Estimates, from a fitted model

For each compound: ML-estimated enthalpy of formation [eV/atom]; ML-estimated melting temperature [kelvins]; ML-estimated rigidity [GPa]
Pd₂Al₂Ce₃ (C2/m), -0.73 1222 25
VS₁.₀₂₂₁O₀.₀₂₀₉ (Pnma), -1.2 2005 75
Sr₃O₄, -2.7 1797 43
TlYSm₆Ge₃Te₁₄, -1.2 1397 24
Pd₂CdCs₆Cl₁₆, -1.5 709 6.7
NiMnCo₂ (Pm3̄m), -0.13 1573 80
Sn₂Fe₂S₇, -0.51 1091 25
Zr3Pd2, -0.56 1541 35
Ti₂Si, -0.72 2399 100
Al₉Ni₃Ho, -0.48 1514 79
HgRb₂Cl₄, -1.6 643 4.6
CaBi, -0.9 1332 20
Ti2Sr3S5H12O28, -1.9 842 25
Ir₃Ce₅, -0.72 1365 21
InNa₅O₄ (Pbca), -1.6 1290 27
ZnCe₂N₃, -1.4 2027 71
DyAs₃, -0.78 1366 41
Ba2PHO5, -2.9 1510 29
Cs2NaSmI6, -1.7 927 6.3
Ga₂SrH₈, -0.17 468 11
Fe₂S₃O₁₉.₆₅Si₀.₁H₁₅.₅, -1.3 557 18
Ga3O4, -2.2 1929 76
Ir₄Ti, -0.54 2505 200
SrAg₂O₂, -1.3 1430 27